Estimates, from a fitted model

ML-estimated band gap energy [electronvolts]:
phosphorus(V) sulfide 3.1
PH5 8.1
Sb0.8Ta0.2AsO3 3.3
NaZnN 1.4
CsLi0.35W1.65O6 3.6
BaBr0.95Cl0.05I 5.5
Rb2FeGe3Se8 1.8
Er0.5La2.5SiAgSe7 (P6_3) 2.1
Na3AsSSe3 2.2
BaNaEuGe3O9 3.3
Er0.05Bi1.95Te3 0.20
Sn0.95Cd0.05I2 2.3
CsPbI0.1Cl2.9 2.8
WSn1.98Nb0.02O5 (C2/m) 2.6
LiAlF4 12.3
Cu2CdGeS3.58Se0.42 1.9
Sn0.23Ca0.77Se 1.8
Zn2Ge0.5Si1.5As3P 1.7
CsBaPS4 4.0
GaN0.97O0.03 (P6_3mc) 3.3
BiP2SN3Cl10 2.7
ScFe3Pb3O12 1.8
Rb3MnAg2I3Cl6 2.1
Ga2PbS0.8Se3.2 1.9